formula; symmetry; case; method; remark; (+/0) charge transition level above the VBM [eV]
triclinic Tc5Ti5O14; #1; H_i defect; ML-r2SCAN with HSE06 band edges; further charges may be stable; 1.10